Estimated by a model fitted to DFT

formula  functional  remark  result
Hf(0001) on a Sr-terminated SrSnO$_3$(010) substrate  surrogate r2SCAN+rVV10  this method failed a lab check: a work of adhesion's change between two substrates  work of interfacial separation per unit area 1.65 J/m2
TbMg(111) on a GeS(100) substrate  surrogate r2SCAN+rVV10  this method failed a lab check: work of separation  interface separation energy 2.49 J/m2